Estimated by a model fitted to DFT

| Crystal | Functional | Remark | W_sep [J/m²] |
|---|---|---|---|
| Fm-3m LiCl (100)/Pcca BiGaO3 (001) | surrogate r2SCAN+rVV10 | - | 0.5 |
| P21/m Ta2Se3 (10-1)/Fd-3m LaPt2 (111) | surrogate r2SCAN+rVV10 | - | 1.6 |
| Pm-3m NiAl(111) on P21/m Zn3Mo2O9(001) | surrogate r2SCAN+rVV10 | this method failed a lab check: work of separation | 1.8 |
| Fm-3m SrF2 (110)/Ama2 Sr2SnS4 (010) | surrogate r2SCAN+rVV10 | - | 0.7 |
| film of Al3Sc (111) on Ta-terminated TaN (0001) (ε-TaN structure) | surrogate r2SCAN+rVV10 | this method has passed no lab check, and failed one on pairs that react | 4.4 |
| Fd-3m HfW2 (111)/P63/mmc InSe (0001) | surrogate r2SCAN+rVV10 | this method failed a lab check: work of separation | 2.3 |
| P-3m1 La2O3 (0001)/Fm-3m K2S (111) | surrogate r2SCAN+rVV10 | - | 0.3 |
| P42/mnm MgH2 (100)/P4/nmm PrSF (001) | surrogate r2SCAN+rVV10 | - | 0.7 |
| P63/mcm Ta5N6 (0001)/R-3 MgTiO3 (0001) | surrogate r2SCAN+rVV10 | this method failed a lab check: work of separation | 4.2 |
| P63/mmc Ta3AlC2 (0001)/C2/m GaTe (20-1) | surrogate r2SCAN+rVV10 | this method failed a lab check: work of separation | 1.4 |
| P-62m Pd2Si (11-21)/F-43m ScNiBi (110) | surrogate r2SCAN+rVV10 | this method failed a lab check: work of separation | 2.2 |
| Fm-3m Pt (100)/P4/nmm CuMnAs (100) | surrogate r2SCAN+rVV10 | - | 4 |
| P63mc MgTe (10-10)/P63mc CdS (11-20) | surrogate r2SCAN+rVV10 | - | 0.5 |
| Pm-3m TmTl (100)/Pm-3m TiRe (100) | surrogate r2SCAN+rVV10 | - | 3.7 |
| Pm-3m YZn (100)/F-43m AlAs (100) | surrogate r2SCAN+rVV10 | this method failed a lab check: work of separation | 2.8 |
| Fm-3m Co (110)/F-43m InP (100) | surrogate r2SCAN+rVV10 | this method failed a lab check: work of separation | 2.7 |
| Pm-3m MgPd(111) on Fm-3m SrCl2(111) | surrogate r2SCAN+rVV10 | this method failed a lab check: work of separation | 0.5 |
| Fm-3m LaP (100)/F-43m InSb (100) | surrogate r2SCAN+rVV10 | - | 0.7 |
| Pm-3m ScAl3(100) on Pm-3m NdHg(110) | surrogate r2SCAN+rVV10 | - | 2 |
| Pm-3m SmRh (111)/P63/mmc Sr (10-10) | surrogate r2SCAN+rVV10 | - | 2 |
| I4/mcm Mo2B (101)/P-3m1 PtTe2 (0001) | surrogate r2SCAN+rVV10 | - | 2.2 |
| Im-3m Nb (110)/I-42m Cu2ZnGeS4 (001) | surrogate r2SCAN+rVV10 | this method failed a lab check: work of separation | 3 |
| P63/mmc Ti3Al (0001)/C2/c SnNb2O6 (100) | surrogate r2SCAN+rVV10 | this method failed a lab check: work of separation | 1.7 |
| Cmcm SrSn (111)/Pbam Ru5Si3 (110) | surrogate r2SCAN+rVV10 | - | 2.4 |
| film of Bi (0001) on LiTaO3 (11−20) (lithium niobate type) | surrogate r2SCAN+rVV10 | this method failed a lab check: a work of adhesion's change between two substrates | 0.3 |
| Fd-3m HfMo2(100) on I4/mmm Cs2HgO2(001) | surrogate r2SCAN+rVV10 | this method failed a lab check: work of separation | 1.4 |
| Sb(0001) on HfO2(100) (polar orthorhombic hafnia structure) | surrogate r2SCAN+rVV10 | this method failed a lab check: a work of adhesion's change between two substrates | 0.4 |
| Pm-3m ScPt3 (111)/P63/mmc Tb (0001) | surrogate r2SCAN+rVV10 | - | 4 |
| Cmcm NbB (010)/P42/mnm MgF2 (101) | surrogate r2SCAN+rVV10 | this method failed a lab check: work of separation | 0.9 |
| Pm-3m LiTl(110) on Fd-3m Lu2Ti2O7(110) | surrogate r2SCAN+rVV10 | this method failed a lab check: work of separation | 1.1 |
| P21/c TaON (100)/Pnna GeAsSe (001) | surrogate r2SCAN+rVV10 | - | 0.3 |
| film of Y (0001) on YTaO4 (010) (M′-fergusonite type) | surrogate r2SCAN+rVV10 | this method failed a lab check: a work of adhesion's change between two substrates | 1.6 |